Compound, Space group, System, Functional, Remark, Result
Bi(0001) on MgTiO3(10−14) (ilmenite structure), -, -, ML-r2SCAN+rVV10 with HSE06 band edges, -, n-SBH 1.2 eV
Cs₂HgSnSe₂S₂, C2/c, -, ML-r2SCAN+D4, -, estimated electronic band gap 2.1 eV
Ba₂NpZrO₆, C2/m, at a temperature of 300 K, ML-r2SCAN, -, phonon thermal conductivity of the isotopically pure crystal 2.8 W m⁻¹ K⁻¹
Pa₂Se₅, P4₂/nmc, -, ML-r2SCAN, -, heat of formation -1.5 eV per atom
ScV₃W₄, P4/mmm, -, ML-r2SCAN, -, compression modulus 207 GPa
SrMg7Al10Pd, P63/mmc, -, ML-r2SCAN, -, heat of formation -0.2 eV per atom
Ba3LaIn3W4O20, C2/m, -, ML-r2SCAN, -, valence-band hole effective mass 7 m0
RuBr₂F₂, Immm, -, ML-r2SCAN+rVV10, -, average electron effective mass 3 m0
LaScPN, R3m, "hydrogen interstitial defect, growth conditions giving the lowest defect formation energy", ML-r2SCAN with HSE06 band edges, further charges may be stable, ΔH_f (E_F = E_VBM + E_g/2) 0.2 eV
PdPt5As, P4/mmm, "Pt migration by the interstitial mechanism, path: the easiest", ML-r2SCAN on a learned potential's paths, -, diffusion energy barrier 1.0 eV
NaCa₂FeF₈, Cmmm, -, ML-r2SCAN, -, average electron effective mass 48 m0
(11-20) SrMg₅As₄ surface, P-3m1, from the bulk band edges, ML-HSE06, -, valence band maximum below the vacuum level 4.2 eV
LiAl₂Ru₃O₁₀, Cm, -, ML-r2SCAN, without LO-TO splitting, top zone-centre optical mode 769 1/cm
P-3m1 Nd2O3(0001) on P6/mmm ThNi2(10-11), -, -, ML-r2SCAN+rVV10, this method failed a lab check, ideal work of separation (W_sep) 1.8 J m-2
amorphous Y30Nb29N25La16 oxide, -, -, ML-r2SCAN, a learned potential made the glass, static dielectric constant 19
Sn(100) on AlN(10−10), -, -, ML-r2SCAN+rVV10 with HSE06 band edges, -, n-SBH 2.6 eV
stack with a mixed oxide of tungsten (75%) and terbium (25%) between amorphous SiO₂ and amorphous HfO₂, -, -, ML-r2SCAN, a learned potential made the glass; this method failed a lab check; the HfO2 is largely crystalline, shift in threshold voltage -0.21 V
Zr(0001) on anatase-structured TiO₂(101), -, -, ML-r2SCAN+rVV10 with HSE06 band edges, -, n-SBH 0.0 eV
UTl₁₀B₃PdSe₁₂, Cmcm, -, ML-r2SCAN+rVV10, -, valence-band hole effective mass 2.5 m0
NiBe, Pnma, (210) surface, ML-RPBE, -, RPBE-calculated adsorption energy E_ads for OOH 2.9 eV
CaCu₄As₂, P4₂/mnm, -, ML-r2SCAN, -, heat of formation -0.4 eV per atom
Ca3SnO, Pm-3m, "O migration by the interstitial mechanism, path: the easiest", ML-r2SCAN+rVV10 on a learned potential's paths, -, diffusion energy barrier 0.6 eV
Sb₂As₂Te₅S, R3m, vacant sulfur site, ML-r2SCAN with HSE06 band edges, further charges may be stable, charge-state transition level (+/0) referenced to the VBM 0.4 eV
Pt₂SnGe, Pmmn, -, ML-r2SCAN, -, estimated electronic band gap 0.0 eV